Machine-learning estimates, not calculations

Compound	Theory	Remark	Ideal work of separation [J m⁻²]
YNi2(110) on top of TaSb2(10-1)	estimated r2SCAN+rVV10	-	2.4
ZrRh3(100) on top of HoTl(110)	estimated r2SCAN+rVV10	-	3.9
La(111)–LiGaO2(100) (β-NaFeO2 type) interface	estimated r2SCAN+rVV10	this method failed a lab check: a work of adhesion's change between two substrates	2.4
ErSb(100) on top of AlSb(100)	estimated r2SCAN+rVV10	this method failed a lab check: work of separation	1.2